Surrogate-model predictions

{"compound": "Fd-3m LuRh2(110) on Fm-3m NaBr(110)", "method": "surrogate r2SCAN+rVV10", "remark": "this method failed a lab check: work of separation", "work of interfacial separation [J/m²]": 0.78}
{"compound": "Im-3m Cr(111) on P6/mmm TaB2(0001)", "method": "surrogate r2SCAN+rVV10", "work of interfacial separation [J/m²]": 4.71}
{"compound": "CdAs2(110) covered by WC(10-11)", "method": "surrogate r2SCAN+rVV10", "remark": "this method failed a lab check: work of separation", "work of interfacial separation [J/m²]": 2.2}
{"compound": "ScB12(111) covered by Ta2N(0001)", "method": "surrogate r2SCAN+rVV10", "work of interfacial separation [J/m²]": 8.92}
{"compound": "AgAlO2(10-10) covered by NiAl(110)", "method": "surrogate r2SCAN+rVV10", "remark": "this method failed a lab check: work of separation", "work of interfacial separation [J/m²]": 1.71}
{"compound": "Al(110) covered by Cr3C2(100)", "method": "surrogate r2SCAN+rVV10", "work of interfacial separation [J/m²]": 3.94}
{"compound": "Pt2Si(100) covered by As(0001)", "method": "surrogate r2SCAN+rVV10", "work of interfacial separation [J/m²]": 1.2}
{"compound": "monoclinic HfZrO4(001) [ferroelectric hafnia (100)] covered by Li(100)", "method": "surrogate r2SCAN+rVV10", "remark": "this method failed a lab check: work of separation", "work of interfacial separation [J/m²]": 1.73}
{"compound": "LaSeF(10-10) covered by Ba3TiS5(001)", "method": "surrogate r2SCAN+rVV10", "work of interfacial separation [J/m²]": 0.88}
{"compound": "HfN(110) covered by La(111)", "method": "surrogate r2SCAN+rVV10", "remark": "this method has passed no lab check, and failed one on pairs that react", "work of separation (WoS) [J/m²]": 3.14}
{"compound": "t-HfO2(100) covered by rhombohedral Ga2O3(01-12)", "method": "surrogate r2SCAN+rVV10", "work of interfacial separation [J/m²]": 2}
{"compound": "Ca2SiO4(100) covered by Ta(110)", "method": "surrogate r2SCAN+rVV10", "remark": "this method failed a lab check: work of separation", "work of interfacial separation [J/m²]": 1.02}
{"compound": "FeSi(110) covered by Th3P4(110)", "method": "surrogate r2SCAN+rVV10", "work of interfacial separation [J/m²]": 2.74}
{"compound": "Cu(110) covered by HoTe(100)", "method": "surrogate r2SCAN+rVV10", "work of interfacial separation [J/m²]": 1.78}
{"compound": "Pnma PbBi2S4(001) on F-43m ZnSe(100)", "method": "surrogate r2SCAN+rVV10", "work of interfacial separation [J/m²]": 0.49}
{"compound": "WB(001) covered by ZrSiS(001)", "method": "surrogate r2SCAN+rVV10", "work of interfacial separation [J/m²]": 0.87}
{"compound": "Pm-3m NbIr3(100) on P63mc BeO(0001)B", "method": "surrogate r2SCAN+rVV10", "remark": "this method failed a lab check: work of separation", "work of interfacial separation [J/m²]": 1.5}
{"compound": "Pmmn Cu3Al(001) on I4/mcm Ta2Si(112)", "method": "surrogate r2SCAN+rVV10", "work of interfacial separation [J/m²]": 3.92}
{"compound": "Pt(100) covered by Ni(110)", "method": "surrogate r2SCAN+rVV10", "work of interfacial separation [J/m²]": 4.44}
{"compound": "Im-3m Na(110) on P42/mnm MgH2(101)", "method": "surrogate r2SCAN+rVV10", "remark": "this method failed a lab check: work of separation", "work of interfacial separation [J/m²]": 0.51}
{"compound": "Rh(111) on MoN(10−10) (δ-MoN structure)", "method": "surrogate r2SCAN+rVV10", "remark": "this method has passed no lab check, and failed one on pairs that react", "work of separation (WoS) [J/m²]": 3.41}
{"compound": "rhombohedral MoS2(0001) covered by ThRh3(111)", "method": "surrogate r2SCAN+rVV10", "remark": "this method failed a lab check: work of separation", "work of interfacial separation [J/m²]": 1.47}
{"compound": "LaScO3(100) covered by Zr(0001)", "method": "surrogate r2SCAN+rVV10", "remark": "this method failed a lab check: a work of adhesion's change between two substrates", "work of separation (WoS) [J/m²]": 2.16}
{"compound": "InN(0001)A covered by Y2Ge2O7(100)", "method": "surrogate r2SCAN+rVV10", "work of interfacial separation [J/m²]": 2.03}
{"compound": "Sr-ended SrZrO3(101) covered by Pb(111)", "method": "surrogate r2SCAN+rVV10", "remark": "this method failed a lab check: a work of adhesion's change between two substrates", "work of separation (WoS) [J/m²]": 0.58}
{"compound": "InSbS3(001) covered by Ba3P2O8(0001)", "method": "surrogate r2SCAN+rVV10", "work of interfacial separation [J/m²]": 0.27}
{"compound": "F-43m AlSb(110) on F-43m BeS(110)", "method": "surrogate r2SCAN+rVV10", "work of interfacial separation [J/m²]": 0.2}
{"compound": "CdSnAs2(110) covered by VB2(10-12)", "method": "surrogate r2SCAN+rVV10", "remark": "this method failed a lab check: work of separation", "work of interfacial separation [J/m²]": 2.34}
{"compound": "YCu5(10-10) covered by AuZn(100)", "method": "surrogate r2SCAN+rVV10", "work of interfacial separation [J/m²]": 3.05}
{"compound": "Tl(10-10) covered by Co2B(211)", "method": "surrogate r2SCAN+rVV10", "work of interfacial separation [J/m²]": 1.83}
{"compound": "SrMg2As2(10-11) covered by TaMoN(001)", "method": "surrogate r2SCAN+rVV10", "remark": "this method failed a lab check: work of separation", "work of interfacial separation [J/m²]": 0.83}
{"compound": "HoMg(110) covered by Ir3Si(110)", "method": "surrogate r2SCAN+rVV10", "work of interfacial separation [J/m²]": 4.48}